Q: What does ML-HSEsol give for BaCaScYO5 (Cm, #8)?
A: The estimated band gap is 4.73 eV.

Q: What does ML-HSE06 give for Ba4AlAs4 (P42/nmc, #137)?
A: The estimated band gap is 0.00 eV.

Q: What does ML-HSE06 give for Cs2Mg2US6 (C2/m)?
A: The estimated band gap is 2.34 eV.

Task: estimate the ML model of an optimally tuned hybrid with spin-orbit coupling result for Hf2Re3Sb2 (R3m, #160).
Answer: estimated band gap 0.32 eV

Q: What does ML-HSE06 give for Pd6Sb2Se (P-62m, #189)?
A: The estimated band gap is 0.00 eV.

Task: estimate the ML-HSE06 result for NaBi12Ga11O48 (Cmmm).
Answer: estimated band gap 0.79 eV

Task: estimate the ML-HSE06 result for ZnZrO3 (P-1, #2).
Answer: estimated band gap 5.07 eV

Q: What does ML-HSE06 give for Ag12Te3Cl2F4 (P1, #1)?
A: The estimated band gap is 1.08 eV.

Q: What does ML-HSE06 give for Nb4In2C3 (P-3m1, #164)?
A: The estimated band gap is 0.00 eV.

Q: What does ML-HSE06 give for Ag6HgAl6O13 (R-3)?
A: The estimated band gap is 2.37 eV.

Task: estimate the ML-HSE06 result for Ba12Si2Pd6Se7O21 (Cc, #9).
Answer: estimated band gap 1.74 eV

Task: estimate the ML-HSE06 result for Cs3RbMg5H14 (Pa-3, #205).
Answer: estimated band gap 4.06 eV